Estimates, from a fitted model

# ML-estimated band gap [electron-volts]; ML-estimated enthalpy of formation [eV per atom]; ML-estimated highest phonon frequency [meV]
Sr₂MgSO₆ is 6.14 -2.77 120
Ge₀.₉C₀.₁O₂ is 5.06 -1.89 150
CrCN₂ is 2.05 -0.15 230
LiMgP₀.₉₅V₀.₀₅O₄ is 5.15 -2.84 140
Lu₀.₂₆La₀.₇₄VO₄ is 3.37 -3.16 110
KH₀.₂₅Br₀.₇₅ is 5.80 -1.59 61
AgAlCl₃ is 4.72 -1.39 61
Cu₀.₈₈In₀.₁₆₃Ga₀.₆₅₂Ge₀.₁₇S₂ [I4̄2d] is 2.03 -0.66 49
CsCdPS₃ is 3.08 -0.85 62
K₃NbNiSe₅ is 1.22 -1.03 40
EuP₂PrO₈ is 3.44 -3.25 130
Pr₃Co₂Si₃ClO₁₂ is 3.47 -3.04 120
Li₂Al₂SnTe₆ [Fdd2] is 1.24 -0.64 48
MgSiAg₂Se₄ is 2.50 -0.63 53
Rb₆ScFe₂BiO₉ is 2.23 -1.93 88
Al₀.₃₀₇₅B₀.₅₆Ga₀.₁₀₂₅C₀.₀₃N is 5.45 -1.22 170
K2HgSe2(H2O)2 is 2.41 -0.91 280
PrZn₃As₃ is 0.32 -0.65 29
BaBiBrO2 is 3.48 -2.12 66
MgSn₂S₅ is 2.02 -0.77 46
Cu₃As₀.₁Sb₀.₉S₄ is 0.95 -0.29 43
Cd₃H₈C₁₄O₆N₁₀ is 3.65 -0.19 380
Ag₁.₄Cu₀.₆Se is 0.53 -0.17 26
Na₂CuB₂TeO₇ is 2.83 -1.96 160